# Output of a DFT surrogate for real and hypothetical materials (not calculations)

Sr2Zr2V3Zn4Ag4Bi in I4/mmm by ML-DFT-r2SCAN → daylight transmission at 10 nm thickness 24.3 %
FrInHf₂O₆ in R-3, no. 148 by ML-r²SCAN shifted to the HSE06 gap → refractive index at 589 nm 1.85
FrK2Cu3As2 in R-3m by ML-r²SCAN+rVV10 → m_e*[001] 0.55 m_0
CsAs(SeO4)2 in P-3 by ML-DFT-HSE06 → electronic polarisability 19.0 Å³ per formula unit